Estimates, from a fitted model

For each compound: ML-estimated volume per atom [Å³]; ML-estimated Debye temperature θ_D [kelvins]; ML-estimated polycrystalline bulk modulus [GPa]; ML-estimated melting point [kelvin]; ML-estimated linear coefficient of thermal expansion [10⁻⁶/K]
monoclinic RbVH2SO3 (No. 8) is 15.79 247 21.0 680 25.0
PrFe2ClO4 is 14.18 377 104 1600 10.1
FeInSe3 is 23.7 189 36.9 1100 12.1
CuAg2As2O7 is 12.96 268 57 980 11.5
Re23C6 is 12.56 444 403 2900 5.9
cesium zinc trifluoride is 17.15 272 43.3 990 20.6
LaIn2Cu2 is 21.2 232 75 1200 15.8
BaLaAlO4 is 14.99 408 111 2000 10.6
BeF5Rb3 is 18.05 238 27.9 920 29.0
CuH2Ba2I2BrO2 is 23.7 154 24.8 910 20.8
V2P4WO14 is 12.29 456 69 1300 8.3
Nb5Se4Si4 is 17.68 338 85 1800 10.6
cubic GdAl3Ba2O8 (No. 224) is 15.47 404 97 2100 7.0
Li4MnCuMo3S13 is 21.7 259 33.1 1000 15.4
KZn4Sb3 is 26.1 155 30.8 860 26.2
Na6Al3Fe2Bi3S14 is 22.5 256 39.7 1000 14.8
Ca3Br2O2 is 20.5 312 49.1 1600 19.3
HoPr3 is 33.2 154 32.5 1200 11.4
rhombohedral Ca3ZnSnO6 (No. 167) is 12.55 475 127 2000 11.8
trigonal EuFeWO6 (No. 147) is 12.44 380 135 1700 6.8
Na2GeC9Br4Cl3F2 is 21.5 157 9.5 500 28.9
monoclinic Ni4H16Br2O11 (No. 4) is 9.31 402 38.1 740 22.7
Eu4Si20Ag3 is 19.24 351 83 1200 10.4
HAu is 11.77 160 59 620 24.3
Cs5Ce6Dy2SiAs13 is 30.5 189 42.9 1600 16.5
Nd2Si3Au (P21/c) is 20.9 347 101 1800 11.4
CsK2BO3 is 18.43 241 36.9 1000 25.2
MnCo6O8 is 9.92 494 181 1700 12.2
Cs3IrBr6O12 is 21.4 143 16.0 530 33.5
Ba2Cu2CoF11 is 13.47 298 54 1000 18.6
CeGd2 is 33.7 152 30.3 1300 10.9
Ba17Cu8O57Pt4Sm16 is 15.08 344 120 1900 10.5